Machine-learning estimates, not calculations

α-Pt$_{2}$Si (101) grown on 4H-CdBr$_{2}$ (0001) [4H polytype] was studied in surrogate r2SCAN+rVV10 (remark: this method failed a lab check: work of separation), where its work of separation equals 0.5 J/m².
Within surrogate r2SCAN+rVV10, hexagonal thulium (0001) grown on orthorhombic V$_{6}$Si$_{5}$ (011) is found to have a work of separation of 3.4 J/m².
1T-PdTe$_{2}$ (0001) grown on L-Mg$_{2}$NF (101) was studied in surrogate r2SCAN+rVV10 (remark: this method failed a lab check: work of separation), where its work of separation equals 0.53 J/m².
α-Ga (111) grown on hexagonal carbon (0001) was studied in surrogate r2SCAN+rVV10, where its work of separation equals 0.37 J/m².
hexagonal hafnium (0001) grown on L21 Co$_{2}$FeAl (100) was studied in surrogate r2SCAN+rVV10, where its work of separation equals 5.47 J/m².
cubic indium phosphide (110) grown on rhombohedral RbTbS$_{2}$ (10$\bar{1}$4) was studied in surrogate r2SCAN+rVV10, where its work of separation equals 0.58 J/m².
orthorhombic nickel monosilicide (001) grown on orthorhombic silver thiophosphate (010) was studied in surrogate r2SCAN+rVV10 (remark: this method failed a lab check: work of separation), where its work of separation equals 1.28 J/m².
Within surrogate r2SCAN+rVV10, P63/mmc PtSn(10-10) on Fm-3m LiI(100) (remark: this method failed a lab check: work of separation) is found to have a work of separation of 0.32 J/m².
Within surrogate r2SCAN+rVV10, nickel (111) on zinc blende-type boron nitride (110) (remark: this method failed its lab check) is found to have a work of separation of 2.12 J/m².
A15 Nb$_{3}$Te (111) grown on tetragonal Sr$_{2}$ZnN$_{2}$ (001) was studied in surrogate r2SCAN+rVV10 (remark: this method failed a lab check: work of separation), where its work of separation equals 2.34 J/m².
tetragonal Sr$_{2}$Nb$_{5}$O$_{9}$ (001) grown on Heusler Co$_{2}$FeGa (100) was studied in surrogate r2SCAN+rVV10, where its work of separation equals 2.6 J/m².
orthorhombic nickel monosilicide (011) grown on trigonal Hf$_{2}$N$_{2}$S (0001) was studied in surrogate r2SCAN+rVV10 (remark: this method failed a lab check: work of separation), where its work of separation equals 1.93 J/m².